Machine-learning estimates for materials that may not exist:

MoO5Sb [C2/c] by ML-r2SCAN+U → elastic stiffness constant C13 88 GPa
CuGe2RhTi [I-4m2] by ML-r2SCAN meta-GGA → elastic stiffness constant C13 126 GPa
Nb5TiIr2 [P-4m2] by ML-r2SCAN meta-GGA → elastic stiffness constant C13 123 GPa
N10Ti3Zn16 [P-1] by ML-r2SCAN meta-GGA → elastic stiffness constant C13 75 GPa
InNaO3Pd [C2/m] by ML-r2SCAN meta-GGA → elastic stiffness constant C13 60 GPa
PdRhY3 [C2/m] by ML-r2SCAN meta-GGA → elastic stiffness constant C13 54 GPa
FeGe3Ir4Mg2 [R3] by ML-r2SCAN meta-GGA → elastic stiffness constant C13 127 GPa
Bi2CoGa6 [Amm2] by ML-r2SCAN+rVV10 → elastic stiffness constant C13 42 GPa
Al2La2Sn [P42/mnm] by ML-r2SCAN meta-GGA → elastic stiffness constant C13 40 GPa
BaSb5 [Cc] by ML-r2SCAN+rVV10 → elastic stiffness constant C13 20 GPa
C7H5Cl2O2Re [P21/m] by ML-r2SCAN+rVV10 → elastic stiffness constant C13 7 GPa
AuGaTeO6 [P-31c] by ML-r2SCAN meta-GGA → elastic stiffness constant C13 88 GPa